At the ML-HSE06+SOC level, the GaAs1−xPx (x = 0.5625)/GaAs heterojunction (substrate: Si0.25Ge0.75(001)) (remark: this method failed a lab check) shows a band offset VBM(GaAs0.4375P0.5625) − VBM(GaAs) of -0.20 eV.